Surrogate-model predictions

With ML-HSE06, we obtain for the P_O-V_Hf pair in monoclinic HfO2 a binding energy (positive if they attract) (P_O(+3) + v_Hf(-4) → P_O–v_Hf(-1)) of 5.5 eV.